Estimates for ideal, clean interfaces

Calculations on cubic C (100) with a LiAlGe (110) overlayer with estimated r2SCAN+rVV10 yield a work of separation of 3.44 J/m².
With estimated r2SCAN+rVV10, we obtain for CoAl(110) on MoO2(010) (tugarinovite structure) (remark: this method has passed no lab check, and failed one on pairs that react) a work of separation of 1.84 J/m².
Calculations on TmIn₃ (111) with a Ti (0001) overlayer with estimated r2SCAN+rVV10 yield a work of separation of 2.93 J/m².
With estimated r2SCAN+rVV10, we obtain for Fm-3m Co2MnSi(110) on R-3m AgInO2(01-12) (remark: this method failed a lab check: work of separation) a work of separation of 1.69 J/m².
Calculations on TaSi₂ (10-11) with a Co₂FeAl (111) overlayer with estimated r2SCAN+rVV10 yield a work of separation of 4.87 J/m².
Calculations on Ti₂O (10-10) with an As (0001) overlayer with estimated r2SCAN+rVV10 yield a work of separation of 3.21 J/m².
With estimated r2SCAN+rVV10, we obtain for NbFeSb (110) with a ZnCl₂ (010) overlayer a work of separation of 1.23 J/m².
Calculations on BaSiF₆ (11-20) with a Pt₂Si (112) overlayer with estimated r2SCAN+rVV10 (remark: this method failed a lab check: work of separation) yield a work of separation of 0.28 J/m².
With estimated r2SCAN+rVV10, we obtain for P63/mmc Ta4AlC3(0001) on I4/mmm NbPd3(101) a work of separation of 4.46 J/m².
With estimated r2SCAN+rVV10, we obtain for Zr₂N₂S (0001) with a LaRu₂ (111) overlayer (remark: this method failed a lab check: work of separation) a work of separation of 1.96 J/m².
Calculations on Fm-3m LaN(100) on P4/nmm PbClF(001) with estimated r2SCAN+rVV10 yield a work of separation of 0.44 J/m².
With estimated r2SCAN+rVV10, we obtain for Cu₂ZnGeS₄ (001) with a ZnGeP₂ (100) overlayer a work of separation of 1.52 J/m².
Calculations on Pm-3m TiIr3(110) on Pm-3m TlBr(100) with estimated r2SCAN+rVV10 (remark: this method failed a lab check: work of separation) yield a work of separation of 1.06 J/m².
Calculations on BaSb₂O₆ (10-11) with a Na₂S (110) overlayer with estimated r2SCAN+rVV10 yield a work of separation of 0.78 J/m².
Calculations on P6/mmm FeSn(10-10) on P63/mmc K3Bi(0001) with estimated r2SCAN+rVV10 (remark: this method failed a lab check: work of separation) yield a work of separation of 0.68 J/m².
Calculations on LiI (100) with a RuSe₂ (100) overlayer with estimated r2SCAN+rVV10 yield a work of separation of 0.75 J/m².